Learned estimates of DFT results

When the (11-20) surface of Cs4BaBr6 in R-3c is calculated with ML-r2SCAN meta-GGA, the surface energy is 0.13 J/m2. We ran ML-r2SCAN+U+rVV10 on the (111) surface of Fe3O4 in Fd-3m and found that its surface energy is 1.53 J/m2. When the (110) Y2Mg3Au9 surface in C222, #21 is calculated with ML-r2SCAN meta-GGA, the surface energy is 1.04 J/m2. When the (100) La5V2O12 surface in C2, #5 is calculated with ML-r2SCAN+U, the surface energy is 1.08 J/m2.